Throughout this document, values are a machine-learned model's estimates of what the named functional would produce, not calculations or measurements. Some random noise has been added.

For the NiAl (110)/WB (110) boundary decorated with 4.5e14 Cr atoms per square centimetre (remark: this method has passed no lab check, and failed one on pairs that react), the work of separation at the ML-r2SCAN+rVV10 level of theory is about 3.7 J/m2.
With exchange and correlation described by ML-r2SCAN+rVV10, the relaxed work of separation for the interface between Cu (001) and V2C (111) containing an amount of Cl equivalent to 0.21 ML (remark: this method has passed no lab check, and failed one on pairs that react) is 1.4 J/m2.
When the Cr (110)-on-Si2N2O (110) interface carrying O at 0.79 monolayer coverage (remark: this method failed its lab check) is treated with ML-r2SCAN+rVV10, the work of adhesion (energy per area to part the interface into relaxed surfaces, leaving the impurity where the energy is lower) is 1.3 J/m2.
For a system consisting of the Cd (0001)/B-ended ScB2 (11-21) stack with 8.4e14 C atoms per square centimetre between the layers (remark: this method has passed no lab check, and failed one on pairs that react), the ML-r2SCAN+rVV10 relaxed film-substrate work of separation is 0.2 J/m2.
System: polar orthorhombic hafnia-structured ZrO2 (100) covered first with S at a dose of 7.8e14 cm^-2 and then with Ni (111) (remark: this method failed a lab check: a work of adhesion's change between two substrates); functional: ML-r2SCAN+rVV10; work of separation (relaxed, with the impurity staying on whichever surface gives the lower energy): 0.4 J/m2.
Evaluating the impurity-modified work of separation for NiAl (110) on rock salt-structured TaN (110) with 7.3 atoms/nm² of Mn trapped beneath the film (remark: this method has passed no lab check, and failed one on pairs that react) with ML-r2SCAN+rVV10 gives about 4.1 J/m2.
The entry for the TiN (001)/C49-structured TiSi2 (001) stack with 7.4 B atoms per square nanometre between the layers (remark: not checked against measurements) records the ML-DFT-r2SCAN relaxed separation work (lower of the values for leaving the impurity on the film or on the substrate) as 1.70 J/m2.
If ML-r2SCAN+rVV10 is used for Sn (100) on Ni2B (101) with N at a dose of 1.4e15 cm^-2 trapped beneath the film (remark: this method has passed no lab check, and failed one on pairs that react), the resulting relaxed work of adhesion is 0.7 J/m2.
Evaluating the work of separation after relaxation for CuPd (110) deposited over 1.3e15 atoms/cm² of H on rutile-structured GeO2 (110) (remark: this method failed a lab check: a work of adhesion's change between two substrates) with ML-r2SCAN+rVV10 gives about 0.88 J/m2.
At the ML-DFT-r2SCAN level, the relaxed work of separation (cost per unit area of detaching the film, with the impurity on the more favourable face) for SrO-ended SrTiO3 (001) coated with W (110), with an amount of F equivalent to 1/3 ML at the boundary (remark: not checked against measurements) is 1.3 J/m2.
If you need the relaxed work of separation (impurity left on the energetically preferred surface) for an interface holding Cl at a dose of 8.9e14 cm^-2 between Rh (001) and CaF2 (111) (remark: not checked against measurements), ML-DFT-r2SCAN gives 0.2 J/m2.
For the relaxed work of separation (impurity left on the energetically preferred surface) for Mo (110) on W2C (111) with 6.1 atoms/nm² of H trapped beneath the film (remark: this method has passed no lab check, and failed one on pairs that react), the ML-r2SCAN+rVV10 value is about 3.6 J/m2.
Turning to Au (111) on PdSi (111) with a sheet density of 9.0e14 O atoms per cm² between them (remark: this method has passed no lab check, and failed one on pairs that react), the ML-r2SCAN+rVV10 relaxed film-substrate work of separation amounts to 0.9 J/m2.
According to ML-DFT-r2SCAN, the impurity-modified work of separation for the Ta (110)/Ni2Si (100) interface with Cr at a dose of 9.0e14 cm^-2 (remark: not checked against measurements) equals 4.21 J/m2.
If you need the work of separation (relaxed, with the impurity staying on whichever surface gives the lower energy) for CuAu (101) in contact with 4H-structured SiC (11-20) across an interface containing Mn at a dose of 6.5e14 cm^-2 (remark: not checked against measurements), ML-DFT-r2SCAN gives about 2.32 J/m2.
